Estimates, from a fitted model

# ML-estimated refractive index; ML-estimated formation enthalpy [eV/atom]; ML-estimated Debye temperature [K]; ML-estimated hardness [GPa]
Ag$_4$Br$_2$FeO$_2$ | 2.38, -0.61, 154, 1.03
Cr$_2$F$_9$NaSr | 1.46, -3.3, 371, 3.89
CGd$_4$O$_9$Zn | 1.94, -3.2, 377, 6.5
K4ZrCdCo2F14 | 1.45, -3.0, 354, 2.25
KMnSe4 | 2.76, -0.69, 168, 1.17
PI5 | 2.77, -0.08, 97.0, 0.68
GaH4S2NO8 | 1.60, -1.3, 402, 2.60
B$_2$BaO$_6$Sn | 1.75, -2.7, 410, 5.3
CoH$_4$CF$_3$ | 1.49, -1.2, 346, 1.86
Al3Tl2Ag9F20 | 1.65, -2.2, 221, 2.25
Mg3Cd3P4 | 3.32, -0.53, 301, 2.62
Ca2MgC2O7 | 1.64, -2.6, 517, 4.00
K$_2$MoO$_8$PY (Ibca) | 1.69, -2.7, 342, 3.40
CuOSSr (P6$_3$mc) | 2.32, -1.7, 302, 2.98
O$_{12}$Ru$_4$SrZn$_3$ | 2.82, -1.6, 489, 12.3
Br$_6$H$_8$N$_2$Pt | 1.98, -0.47, 171, 0.85
C$_2$FeN$_2$O | 1.83, -0.23, 329, 3.70
F$_{14}$Na$_5$Sm$_3$ | 1.43, -3.8, 357, 1.84
Sr6Fe8CuPdO20 | 2.22, -2.2, 403, 6.2
Ca$_3$Cd$_2$I$_{10}$ | 2.06, -1.4, 131, 0.63
Yb$_{1.5}$Er$_{0.5}$Sn$_2$O$_7$ | 1.99, -2.9, 479, 14.5
Ag$_3$F$_4$Rb | 1.65, -1.5, 181, 0.85
H$_2$O$_4$RbTa (I-42d) | 1.71, -2.2, 257, 2.95
Hf$_{0.48}$Y$_{0.52}$O$_{1.9}$ | 1.99, -3.9, 511, 12.5